Crystal & Space group & Method & Result \\
\hline
Ca2Th2Ti6Bi6Pd & Cm & ML-r²SCAN & mean sound speed 2.32 km/s \\
Ca1 Li4 O8 Si2 Sr1 & Pbcm, #57 & ML-r²SCAN & phonon free energy at 600 K -10 meV per atom \\